Approximate values from a learned model for possibly hypothetical materials (not first-principles results)

B2 Cl8 Hg1 in P6$_3$ | ML-r2SCAN+U and HSE06 | static dielectric constant 5.24
O6 Os1 Ra2 Y1 in Fm-3m | ML-r²SCAN | static dielectric constant 21.7
tetrapotassium orthosilicate in P2$_1$/c | ML-r2SCAN+U and HSE06 | static dielectric constant 7.0
Ca2 La1 Mo1 N1 O5 in C2/c | ML-r2SCANh | static dielectric constant 15.3
Nd2 O5 Sn1 in Pnma | ML-r2SCANh | static dielectric constant 14.4
La2 O6 Rb3 Y1 in C2/m | ML-r2SCAN and HSE06 | static dielectric constant 18.2
calcium dibromide in Fm-3m | ML-PBE0 | static dielectric constant 7.8
F4 Mn1 O3 Ti2 in Cc | ML-r²SCAN | static dielectric constant 25.2
La2Mo3O12 in P21/c | ML-r²SCAN | static dielectric constant 11.4
N2 Pt1 Se2 in C2/m | ML-r2SCAN and r2SCAN+rVV10 | static dielectric constant 9.1
C$_{19}$H$_{13}$BrO in P-1 | ML-r²SCAN | static dielectric constant 3.98
As2 Ba1 Ca1 Zn1 in Cmc2$_1$ | ML-r2SCAN and r2SCAN+rVV10 | static dielectric constant 17.5
Co1 La1 O6 Sr1 Ta1 in Pc | ML-r2SCAN+U and HSE06 | static dielectric constant 23.6
Ca2Ho4Te4Se3S in P2/m | ML-r2SCAN and r2SCAN+rVV10 | static dielectric constant 14.3
Ge5 O12 Zn2 in P2$_1$2$_1$2$_1$ | ML-r²SCAN | static dielectric constant 9.6
KAuS in Cmcm | ML-r2SCAN and r2SCAN+rVV10 | static dielectric constant 7.2
Fe1 O1 Se1 Zn1 in Pnma | ML-r2SCAN and HSE06 | static dielectric constant 10.8
Ba2 Fe1 La1 O5 in Imma | ML-r2SCAN+U and HSE06 | static dielectric constant 26.5
Fe1 In1 O10 Sb5 in P4$_2$/mbc | ML-r²SCAN | static dielectric constant 13.0
Mn5 N10 Ti1 W3 in Ima2 | ML-r²SCAN | static dielectric constant 24.1
GaO in P41212 | ML-r2SCANh | static dielectric constant 7.0
K2 Po4 Rb2 Zr1 in Cc | ML-r²SCAN | static dielectric constant 7.5
NaTaTe2O in C2/c | ML-GGA-PBEsol | static dielectric constant 28.1
Na4LiAt5 in R-3m | ML-r2SCAN and r2SCAN+rVV10 | static dielectric constant 8.8